ML estimates for materials that may not exist (not simulated directly):

We ran ML-HSE06 on a learned potential's paths on Be(i) diffusion in beryllium sulphide (BeS) [F-43m, no. 216] (ion charge: 2, path: the easiest) and found that its migration barrier is 0.8 eV.
When Zn diffusion via vacancies in Zn2MnO4 [I41/acd, no. 142] (ion charge: 2, path: the easiest) is calculated with ML-r2SCAN+U on a learned potential's paths, the migration barrier is 0.5 eV.
We ran ML-r2SCAN on a learned potential's paths on Zn migration by the interstitial mechanism in ZnGeP2 [I-42d] (charge: 2, path: the easiest) and found that its migration barrier is 0.4 eV.
We ran ML-r2SCAN+rVV10 on a learned potential's paths on Al migration by the interstitial mechanism in InAlP2 [R3m] (charge: 3, path: the easiest) and found that its migration barrier is 1.4 eV.